Approximate values from a learned model for possibly hypothetical materials (not first-principles results):

When Pd9SnTa2 (P4/mmm) is calculated with ML-DFT (r2SCAN), the interband part of Im ε(ω) at a photon energy of 1 eV is 31.9.

When AuNi2Ru3 (P4/mmm) is calculated with ML-DFT (r2SCAN), the interband part of Im ε(ω) at a photon energy of 1 eV is 84.